Estimated by a model fitted to DFT

Formula	Functional	Remark	Result
Mo(110) on NaF(001) (rock salt structure)	ML-predicted r2SCAN+rVV10	this method failed a lab check: a work of adhesion's change between two substrates	separation work 0.36 J/m2
Bi₄Se₃ (0001) deposited on Ag₂BaSnSe₄ (010)	ML-predicted r2SCAN+rVV10	this method failed a lab check: work of separation	ideal work of separation (W$_{sep}$) 0.32 J/m2
Pmmn Cu3Al(100) on I-42d CuAlSe2(101)	ML-predicted r2SCAN+rVV10	this method failed a lab check: work of separation	ideal work of separation (W$_{sep}$) 1.23 J/m2
Y$_{2}$BiO$_{2}$(001)/cubic lanthanum aluminate (100) stack	ML-predicted r2SCAN+rVV10	this method failed a lab check: work of separation	ideal work of separation (W$_{sep}$) 2.73 J/m2